Machine-learning estimates for materials that may not exist (not calculations):

ML-r2SCAN meta-GGA run on TiSeF6 in R-3, no. 148 finished: electronic permittivity by r2SCAN = 3.02
ML-HSE06, on the structure from r2SCAN+rVV10 run on NaSb2S4 in P-1 finished: electronic permittivity in HSE06 = 7.74
ML-r2SCAN meta-GGA run on Lu2Si2O7 in Fd-3m, no. 227 finished: electronic permittivity = 3.82
ML-HSE06, on the structure from r2SCANh run on CaLaMnTaO6 in Pc, no. 7 finished: electronic permittivity in HSE06 = 4.21